Compound & Symmetry & System & Theory & Remark & Result \\
\hline
AlGa3Cu2 & P-4m2 & - & ML-DFT-r2SCAN & - & plasma frequency 8.31 eV \\
Ga4As3P & P-43m & Mg(Ga) & ML-DFT-HSE06 & further charges may be stable & transition level above valence band (0/-1) 0.04 eV \\
ZnNi3Nb2 & Fmmm & - & ML-DFT-r2SCAN & - & bulk modulus 198 GPa \\
Ni49Fe12Nb8B31 glass (at.%) & - & - & ML-DFT-r2SCAN & a learned potential made the glass & formation energy -0.16 eV/atom \\